Predictions of a model fitted to DFT for materials that may not exist (not calculations):

Q: What does ML-r2SCAN+rVV10 give for Ni(111) on VN(110) (rock salt structure) (remark: this method failed a lab check)?
A: The work of separation W_sep is 3.78 J m⁻².

Task: estimate the ML-r2SCAN+rVV10 result for the V (110)–TiC (110) interface (remark: this method failed a lab check).
Answer: work of separation W_sep 5.85 J m⁻²